ML-r2SCAN+U gives RbCr(SO4)2 in C2/m a formation energy of -1.92 eV per atom.
ML-r2SCAN+rVV10 gives amorphous Ge25Si10Te65 (remark: a learned potential made the glass) a formation energy of 0.05 eV/atom.
ML-hybrid DFT (HSE06) gives the (100) face of RuSeO in P213 (from the bulk band edges) an ionization energy of 5.76 eV.
ML-HSE06 + spin-orbit coupling gives the interface of MgSe0.1875S0.8125 with ZnTe0.1875Se0.8125 on a (001) GaAs substrate (remark: this method failed a lab check) an electron barrier from the first layer into the second of -0.44 eV.
ML-r2SCAN+rVV10 with HSE06 band edges predicts that Pnma CuSbS2(100) on F-43m InP(111)A, fit 3 has a valence offset (film less substrate) of -0.08 eV.
ML-DFT (r2SCAN) gives amorphous B82Ni18 oxide (remark: a learned potential made the glass) a static dielectric constant of 4.46.
ML-r2SCAN+rVV10 predicts that the (211) face of Th4AuAs3 in Pm-3m has a surface energy of 1.38 J/m².
ML-DFT (r2SCAN) predicts that Ag4HfTe4 in I-42m (remark: without LO-TO splitting) has a highest zone-center phonon of 187 cm⁻¹.
ML-DFT (r2SCAN) gives Pd3Ni on amorphous Al2O3 with 7 O/nm² between them (remark: a learned potential made the glass; this method failed a lab check) an effective work function of 6.34 eV.
ML-r2SCAN+rVV10 predicts that Sr(111)/layered boron nitride-type BN(0001) (remark: this method failed a lab check) has a work of separation of 0.30 J/m².
ML-r2SCAN with HSE06's shift predicts that amorphous Sb30In11Se59 (remark: a learned potential made the glass; this method failed a lab check) has an estimated Tauc gap of 1.32 eV.
ML-DFT (r2SCAN) gives the (011) surface of Sr2Rh3Al5 in Ibam a surface energy of 1.14 J/m².